Crystal, Space group, Method, Estimated bandgap [eV]
Rh5Ga2P, Pbam, ML-r2SCAN meta-GGA, 0.00
Mn2ReO6, P-31m, ML-r2SCAN meta-GGA, 0.00